Approximate values: calculated results with some random noise added.

Note that the approximate HSE06 binding energy (positive if they attract) (Mg_Ti(0) + H_i(+1) → Mg_Ti–H_i(+1)) for Mg on Ti's site next to interstitial H in tetragonal SrTiO3 (I4/mcm) (remark: sensitive to the host's soft mode; the perfect host can distort, which the reference lacks; the host may rearrange around Mg_Ti–H_i(+1); the host may rearrange around Mg_Ti(0)) is about 0.1 eV.
Within the approximate HSE06 approximation, the binding energy (positive if they attract) (Fermi level at the conduction band's bottom) for a pair made of Al-site Hf and an Al vacancy (HfAl–VAl) in AlN (remark: v_Al can rearrange into a lower defect) takes the value 1.38 eV.
Our approximate HSE06 estimate of the binding energy (positive if they attract) (Hf_Si(-1) + Si_N(-1) → Hf_Si–Si_N(-2)) for a pair made of Si-site Hf and antisite Si on the N sublattice (HfSi–SiN) in beta-N4Si3 is -0.43 eV.
As for a pair made of Si-site C and O-site S (CSi–SO) in α-quartz O2Si (remark: C_Si–S_O can rearrange into a lower defect), the binding energy (positive if they attract) (C_Si(0) + S_O(0) → C_Si–S_O(0)) with approximate r²SCAN comes out at 1.03 eV.
For a system consisting of a pair made of Hf-site Al and O-site F (AlHf–FO) in HfO4Zr (#7, an ordered alloy), the approximate PBE0 binding energy (positive if they attract) (Al_Hf(-1) + F_O(+1) → Al_Hf–F_O(0)) is about 0.5 eV.
Approximate HSE06 binding energy (positive if they attract) (Zn_Ga(-1) + v_Ga(-3) → Zn_Ga–v_Ga(-4)) for a pair made of Ga-site Zn and a Ga vacancy (ZnGa–VGa) in GaSb: -0.64 eV.
If approximate HSE06 is used for a pair made of La-site Hf and La-site Si (HfLa–SiLa) in hexagonal La2O3 (#164) (remark: Hf_La–Si_La(-2) has rearranged away from the named sites; the host may rearrange around Hf_La–Si_La(-2)), the resulting binding energy (positive if they attract) (Hf_La(-1) + Si_La(-1) → Hf_La–Si_La(-2)) is 0.75 eV.
Estimated binding energy (positive if they attract) (Li_Zn(-1) + Sn_Zn(+2) → Li_Zn–Sn_Zn(+1)) for a pair made of Zn-site Li and Zn-site Sn (LiZn–SnZn) in OZn (remark: Li_Zn probably holds its hole too weakly here) (approximate HSE06): about 0.8 eV.
Result for a pair made of Hf-site Sr and Hf-site Ta (SrHf–TaHf) in HfO4Zr (#7, an ordered alloy) (remark: the host may rearrange around Sr_Hf–Ta_Hf(+2); the host may rearrange around Sr_Hf(+2)), approximate HSE06 level, binding energy (positive if they attract) (Fermi level at the host's own trapped hole's level): about -0.43 eV.
Evaluating the binding energy (positive if they attract) (O_i(0) + O_i(0) → O_i–O_i(0)) for a pair made of an O interstitial and an O interstitial (O_i–O_i) in GaInO4Zn (#10, an ordered alloy) with approximate r²SCAN gives about -0.4 eV.
At the approximate HSE06 level, the binding energy (positive if they attract) (Fermi level at the conduction band's bottom) for Mn on Ga's site next to P on N's site in wurtzite GaN (P63mc) is about -0.37 eV.
With exchange and correlation described by approximate HSE06, the binding energy (positive if they attract) (Fermi level at the host's own trapped hole's level) for a pair made of O-site Cl and Zr-site Sc (ClO–ScZr) in baddeleyite (O2Zr) (remark: the host may rearrange around Cl_O–Sc_Zr(+4); the host may rearrange around Cl_O(+3); the host may rearrange around Sc_Zr(+1)) is 0.9 eV.
If you need the binding energy (positive if they attract) (F_O(0) + Y_Hf(-1) → F_O–Y_Hf(-1)) for a pair made of O-site F and Hf-site Y (FO–YHf) in monoclinic HfO2, approximate HSE06 gives about 0.26 eV.
